# Values estimated by a neural network (not first-principles results)

formula  symmetry  system  functional  remark  transition level above valence band (+1/0) [eV]
tetragonal HgBeTe2  I-42d  Al(Be) center  ML-DD-RSH-CAM  further charges may be stable  2.05
TiMoCo2Ge2  P-4m2  Ge vacancy  ML-DD-RSH-CAM  further charges may be stable  0.49
BaMoO4  I41/a  Hg on O's site  ML-r2SCAN with HSE06 band edges  further charges may be stable  3.45
cubic RuS2  Pa-3  O(S) center  ML-r2SCAN with HSE06 band edges  further charges may be stable  0.33
TcClF3  P-1  Se on Cl's site  ML-r2SCAN with HSE06 band edges  further charges may be stable  1.10
monoclinic Na3La2CeTe6  C2/m  Zr(La) center  ML-r2SCAN with HSE06 band edges  further charges may be stable  1.52
cubic CdSe  F-43m  Sn(Cd) center  ML-r2SCAN+rVV10 with HSE06 band edges  further charges may be stable  1.33
hexagonal SiC  P6cc  H(i) center  ML-HSE06  further charges may be stable  2.06